Furthermore, Pb<sub>0.88</sub>Ge<sub>0.12</sub>O exhibits an ML-estimated band gap of 3.39 electron-volts.
Furthermore, Zn<sub>0.96</sub>Hg<sub>0.04</sub>Se exhibits an ML-estimated band gap of 1.92 electron-volts.